Surrogate-model predictions

When P-3m1 Ta2C(10-10) on F-43m GaSb(100) is calculated with ML-predicted r²SCAN+rVV10 (remark: this method failed a lab check: work of separation), the interfacial work of separation is 3.4 J/m².